Estimates, from a fitted model

Each compound, then its ML-estimated optical dielectric constant
H3 Pr1 is 8
Cs3 Sb11 is 13
Mg1 Sb2 Sn1 is 12
Na4P2S5 is 4.0
La2MnCuO6 is 6.7
Pb0.76Ge0.24Te is 31
Na2 O4 Rb2 Ti1 is 2.8
I1 S1 is 5.8